crystal, space group, system, method, remark, result
KBiSeO4·H2O, "Pmn2_1, #31", "(110) facet, from the bulk band edges", ML-HSE06, -, ionization potential 6.53 eV
KYHf3CN4, R-3m, -, ML-r²SCAN, -, average electron effective mass 0.42 mₑ
P6_3/mmc Ti(10-11)/Pca2_1 ZrO2(210) Schottky contact, -, -, ML-r2SCAN+rVV10 with HSE06 band edges, this method failed a lab check, n-type barrier height 0.93 eV
ZrF4 (zirconium(IV) fluoride), "P2_1/c, #14", "As at the Zr position (AsZr), in the growth that favours it most", ML-r2SCAN with HSE06 band edges, further charges may be stable, E_form (EF at midgap) 1.34 eV
Cmc2_1 WP2(111)/R-3m CuAlO2(11-20) Schottky contact, -, -, ML-r2SCAN+rVV10 with HSE06 band edges, this method failed a lab check, n-type barrier height 1.96 eV
Zn0.5Ge0.45Y0.05Ox glass, -, -, ML-r2SCAN+rVV10, a learned potential made the glass, gravimetric density 4.97 g/cc
Y2CuGa4Ge3, P-4m2, -, ML-r²SCAN, -, Drude plasma energy ħΩ_p 4.47 eV
BaAg2Te2, "Pnma, #62", -, ML-r²SCAN, -, hole effective mass mh* 0.50 mₑ
NiAs2O4, "P4_2/mbc, #135", -, "ML-HSE06, on the structure from r2SCAN+U", -, ε∞ 3.94
P4/nmm Ta2Se(001)/I-42d AgInS2(110) Schottky contact, -, -, ML-r2SCAN+rVV10 with HSE06 band edges, this method failed a lab check, n-type barrier height -0.20 eV
Mg5OS4, "R-3m, #166", "(0001) facet, from the bulk band edges", ML-HSE06, -, ionization potential 6.77 eV
Ga4Ir3, "P-1, #2", -, ML-r²SCAN, -, estimated VBM–CBM gap 0.00 eV